Crystal & Symmetry & Case & Method & ΔE for site exchange of a nearby atom pair [eV] \\
\hline
hexagonal Hg2 La1 & P6$_3$/mmc, hexagonal & single La ↔ Hg site swap, charge: 0 & ML-DFT-r2SCAN & 2.12 \\
tetragonal Mn1 Zn5 & I4/mcm, tetragonal & single Mn ↔ Zn site swap, charge: 0 & ML-DFT-r2SCAN & 0.23 \\
MgNi4O8 & R-3m & Mg and Ni on each other's sites, charge: 0 & ML-r2SCAN+U & 0.03 \\
tetragonal Nb8 Pd1 & I4/mmm, tetragonal & single Pd ↔ Nb site swap, charge: 0 & ML-DFT-r2SCAN & 0.47 \\
Zr5PtZn4 & P4/mmm & Zr and Pt on each other's sites, charge: 0 & ML-DFT-r2SCAN & 1.40 \\
SiC & P63mc & C and Si on each other's sites, charge: 0 & ML-DFT-r2SCAN & 6.22 \\
orthorhombic Ba1 In2 O4 & Pnma, orthorhombic & single In ↔ Ba site swap, charge: 0 & ML-DFT-r2SCAN & 2.42 \\
Li3SiSe4 & P-1 & Li and Si on each other's sites, charge: 0 & ML-r2SCAN+rVV10 & 1.69 \\